ML estimates for known or invented materials (not simulated directly):

Tl₄BaBi₃O₁₂ (#229) by ML-r²SCAN → predicted electronic band gap 0.00 eV
Ta₂W₁₇Ir (#129) by ML-r²SCAN → predicted electronic band gap 0.00 eV
Y₆Ta₂Al₂Ni₁₁Ru₃ (#164) by ML-r²SCAN → predicted electronic band gap 0.00 eV
Ta₃V₅Fe₃Mo₄W₅ (#187) by ML-r²SCAN → predicted electronic band gap 0.00 eV
Ca₇Fe₂O₉ (#225) by ML-r2SCAN+U → predicted electronic band gap 2.70 eV
LaAu2InGe (P4/nmm) by ML-r²SCAN → predicted electronic band gap 0.00 eV
W₂CoSi₂ (#127) by ML-r²SCAN → predicted electronic band gap 0.00 eV
Ni₂RuGa₃ (#194) by ML-r²SCAN → predicted electronic band gap 0.00 eV